Near room temperature, the ML-estimated direct energy gap of Ba4Ti3PdO12 is 2.83 electron volts.

Near room temperature, the ML-estimated direct energy gap of CaS2 is 3.67 electron volts.